crystal, space group, functional, result
Rb5Na5Sb2S8Br2F2, P-1, ML-HSE06 hybrid DFT, estimated SOC-corrected band gap 3.2 eV
Li3In(IO3)6, P-1, ML-r2SCAN meta-GGA, elastic constant C44 25 GPa